Approximate values from a learned model for known or invented materials

BaO7P2Sn in P21/c, no. 14; ML-r²SCAN+U; G 22 GPa
Ti4Cu4Hg in I4/mmm; ML-DFT (r2SCAN); G 53 GPa
Hg2O2·8H2O in C2/c, no. 15; ML-r²SCAN+rVV10; G 11 GPa
MgO6V2 in P43212, no. 96; ML-r²SCAN+U; G 32 GPa
Ni13Sb2 in C2/m, no. 12; ML-r²SCAN+rVV10; G 78 GPa
Cu3NaS8 in R-3, no. 148; ML-r²SCAN+rVV10; G 31 GPa
La5O12Y3 in P1, no. 1; ML-DFT (r2SCAN); G 49 GPa
Ba3F2Ga2O5 in I4/mmm, no. 139; ML-DFT (r2SCAN); G 47 GPa
BInNi2Ru in P4/mmm, no. 123; ML-DFT (r2SCAN); G 86 GPa
KO3V in Pmn21, no. 31; ML-DFT (r2SCAN); G 14 GPa
LaMg2Sn3 in Cmmm, no. 65; ML-DFT (r2SCAN); G 20 GPa
C21Cu3Pt53 in P63mc, no. 186; ML-DFT (r2SCAN); G 59 GPa
Ni4ZnP3 in R3m; ML-DFT (r2SCAN); G 50 GPa
LiRaCa2Sc2LaAs2O5 in Cmme; ML-DFT (r2SCAN); G 53 GPa
B6Co5Ti7 in P6/mmm, no. 191; ML-DFT (r2SCAN); G 135 GPa
Co4H5Sc in I4/m, no. 87; ML-DFT (PBEsol); G 94 GPa
MnPtCu2 in I-4m2; ML-DFT (r2SCAN); G 65 GPa
Fe3Ni4Pd2V in I4/mmm, no. 139; ML-DFT (r2SCAN); G 80 GPa
FrCu2IH2 in P21/m; ML-r²SCAN+rVV10; G 7 GPa
FeO6RuSr in P312, no. 149; ML-r²SCAN+U; G 45 GPa
CuMnPd6 in Fm-3m, no. 225; ML-DFT (r2SCAN); G 51 GPa
Ca4NPd2 in I4/mmm, no. 139; ML-DFT (r2SCAN); G 28 GPa
As6Fe2O24SnTi3 in P1, no. 1; ML-r²SCAN+U; G 44 GPa
As4Ba3Sn4 in C2/m, no. 12; ML-DFT (r2SCAN); G 18 GPa